Crystal; Symmetry; Functional; Remark; Result
bilayer Zr2GeTe4; -; ML-r2SCAN+rVV10; this method failed a lab check; energy per unit area required to separate the layers 0.340 J/m²
Fm-3m SrF2(111) on P2/c YTaO4(001); -; ML-r2SCAN+rVV10 with HSE06 band edges; -; hole barrier from SrF2 into YTaO4 -2.17 eV
Nd2ZrCuSn5O15; No. 2; ML-r2SCAN and HSE06; -; static relative permittivity 17.3
Zr5ZnSb2; No. 140; ML-r2SCAN meta-GGA; -; E_form -0.67 eV per atom